formula  space group  system  method  diffusion energy barrier [eV]
CuScO  P-1, #2  vacancy-mediated copper self-diffusion, path: the easiest  ML-r²SCAN on a learned potential's paths  0.47